ML-DFT-r2SCAN gives the (310) surface of Ir7Al3 (C2/m) a work function of 5.08 eV. ML-DFT-r2SCAN predicts that a (101)-oriented VNi surface (P4/mmm) has an adsorption energy of F by r2SCAN of -1.98 eV. ML-r²SCAN with HSE06 band edges predicts that copper-site tantalum in RbCu2VTe4 (Ama2) (remark: further charges may be stable) has a transition level above valence band (+1/0) of 0.60 eV. ML-DFT-HSE06 gives interstitial strontium in Sr2Ga6O11 (Pnnm) (remark: further charges may be stable) a transition level above valence band (+1/0) of 4.66 eV.